These calculated values have been blurred a little, so none is exact

Formula & Symmetry & Case & Method & Remark & Result \\
\hline
polar orthorhombic HfO$_{2}$ & Pca2$_{1}$ & complex of N replacing O and C replacing O & approximate DFT-HSE06 & the host may rearrange around C_O(+4) & binding energy (positive if they attract) (C_O(+4) + N_O(-1) → C_O–N_O(+3)) 2.36 eV \\
monoclinic ZrO$_{2}$ & P2$_{1}$/c & complex of an O vacancy defect and C replacing O & approximate DFT-HSE06 & - & binding energy (positive if they attract) (between neutral defects) 3.31 eV \\
Si-I & - & complex of an interstitial H atom and an interstitial H atom & approximate DFT-HSE06 & - & binding energy (positive if they attract) (H_i(-1) + H_i(+1) → H_i–H_i(0)) 2.01 eV \\
diamond-cubic Ge & Fd-3m & B on Ge's site next to In on Ge's site & approximate DFT-HSE06 & - & binding energy (positive if they attract) (between neutral defects) 0.14 eV \\